Surrogate-model predictions for real and hypothetical materials:

With ML-r2SCAN, we obtain for In3AuS6 in R3 a Poisson's ratio of 0.360.
Calculations on Hf$_{4}$ZnAlIn$_{2}$ in P$\bar{6}$m2, #187 with ML-r2SCAN yield a Poisson's ratio of 0.275.
Calculations on zinc metaarsenite in Fd$\bar{3}$m, #227 with ML-r2SCAN yield a Poisson's ratio of 0.351.
Calculations on Co$_{2}$NiMg$_{3}$ in I4/mcm, #140 with ML-r2SCAN yield a Poisson's ratio of 0.253.
Calculations on Ti2N2Te in P-3m1 with ML-r2SCAN yield a Poisson's ratio of 0.300.
With ML-r2SCAN, we obtain for Ba$_{4}$Y$_{3}$ in I4/mmm, #139 a Poisson's ratio of 0.237.
With ML-r2SCAN, we obtain for Ti$_{6}$Cu$_{7}$Sn$_{16}$ in Fm$\bar{3}$m, #225 a Poisson's ratio of 0.318.
With ML-r²SCAN+rVV10, we obtain for CaLa$_{8}$AgGe$_{3}$Bi$_{4}$ in P3m1, #156 a Poisson's ratio of 0.281.
Calculations on Ir$_{3}$Co$_{2}$In$_{4}$ in P4/mbm, #127 with ML-r2SCAN yield a Poisson's ratio of 0.330.
Calculations on Mn5W in Cmmm with ML-r2SCAN yield a Poisson's ratio of 0.231.
With ML-r²SCAN+rVV10, we obtain for NbH$_{10}$Si$_{4}$OSe$_{2}$Cl$_{3}$ in P1, #1 a Poisson's ratio of 0.272.
With ML-r²SCAN+rVV10, we obtain for ZnTaSe$_{4}$ in C2/m, #12 a Poisson's ratio of 0.286.